Surrogate-model predictions for real and hypothetical materials (not first-principles results):

the PtSc3N(111) surface (#221) was studied in ML-r2SCAN meta-GGA, where its work function equals 3.99 eV.